Machine-learning estimates, not calculations

surrogate HSE06 run on cuprite (Cu₂O), As dopant on an O site next to a Ga dopant on an O site (As_O–Ga_O) finished: pairing energy (energy released on pairing) for neutral defects = 2.32 eV
ML-estimated HSE06 run on ceria (CeO2) (Fm-3m, No. 225), pair made of Ge on the Ce site and Sb on the Ce site (remark: shallow levels aren't counted) finished: E(+1/+2) - E_VBM = 0.57 eV
estimated HSE06 run on monoclinic ZrO₂, W dopant on a Zr site next to F at an interstitial site (W_Zr–Fᵢ) (remark: shallow levels aren't counted) finished: donor ionization energy (0/+1) = 2.06 eV
ML-estimated HSE06 run on zinc blende BN, Sr hopping between interstitial positions, q=+2 finished: migration barrier = 2.11 eV
surrogate HSE06 run on GaN, Mn at an interstitial site next to Mn at an interstitial site (Mnᵢ–Mnᵢ) finished: pairing energy (energy released on pairing) for (Mnᵢ–Mnᵢ)′ formed from Mnᵢ× + Mnᵢ× + e⁻ = 0.92 eV
ML-predicted HSE06 run on beta-Ga₂O₃, Ge dopant on a Ga site next to the Ga self-interstitial (Ge_Ga–Gaᵢ) (remark: shallow levels aren't counted) finished: E(+2/+4) - E_VBM = 3.11 eV
surrogate HSE06 run on zinc blende Si₀.₅Ge₀.₅ (No. 216), P dopant on a Si site next to Fe at an interstitial site (P_Si–Feᵢ), ordered alloy structure finished: pairing energy (energy released on pairing) for (P_Si–Feᵢ)• formed from P_Si• + Feᵢ× = 0.03 eV
ML-estimated HSE06 run on anatase TiO₂, Ba dopant on a Ti site next to a Ti-site vacancy (Ba_Ti–V_Ti) (remark: shallow levels aren't counted) finished: E(-6/-5) - E_VBM = 2.28 eV
ML-HSE06 run on rutile SnO₂, Nb dopant on a Sn site next to a Te dopant on an O site (Nb_Sn–Te_O) finished: pairing energy (energy released on pairing) for (Nb_Sn–Te_O)••••••• formed from Nb_Sn• + Te_O•••••• = -0.9 eV
ML-HSE06 run on zinc-blende InP (F-43m), As on In's site next to a vacancy of In finished: pairing energy (energy released on pairing) for (As_In–V_In)′ formed from As_In• + V_In′′ = 1.47 eV
ML-HSE06 run on 4H-SiC, W dopant on a Si site next to Co at an interstitial site (W_Si–Coᵢ) finished: pairing energy (energy released on pairing) for (W_Si–Coᵢ)••• formed from W_Si•• + Coᵢ• = -0.81 eV
ML-estimated HSE06 run on antiferrodistortive SrTiO₃, Sn dopant on a Ti site next to C at an interstitial site (Sn_Ti–Cᵢ) (remark: shallow levels aren't counted) finished: E(-2/-1) - E_VBM = 3.28 eV